Estimated by a model fitted to DFT

monoclinic hafnium oxide, F–La defect pair (F$_{O}$–La$_{Hf}$)
functional: ML-predicted HSE06
complex binding energy for Fermi level at the host's own trapped hole's level (> 0 is attractive): 0.08 eV